Learned estimates of DFT results for possibly hypothetical materials (not simulated directly):

Crystal & Space group & System & Theory & Ionisation energy [eV] \\
\hline
MnSiO₄ & P2₁3 & (201) surface plane, from the bulk band edges & ML-r2SCAN+U & 8.3 \\